Nd3TaO7 (space group Pnma) by ML-r2SCAN → energy offset of the second conduction band from the first 0.03 eV
Li4MgSi2S7 (space group Cc) by ML-r2SCAN → energy offset of the second conduction band from the first 0.10 eV